Surrogate-model predictions

* CaCd₂P₂(101̄1) [P3̄m1]/GaN(101̄0) [P6₃mc] interface: surrogate r2SCAN+rVV10 work of separation 1.1 J/m²
* Pm-3m PrHg(110) on P6422 TaSi2(10-10): surrogate r2SCAN+rVV10 work of separation 2.5 J/m²
* V(111) [Im3̄m]/Sr(101̄0) [P6₃/mmc] interface: surrogate r2SCAN+rVV10 work of separation 2.1 J/m²
* NdZn(111) [Pm3̄m]/Ag(111) [Fm3̄m] interface: surrogate r2SCAN+rVV10 work of separation 2.2 J/m²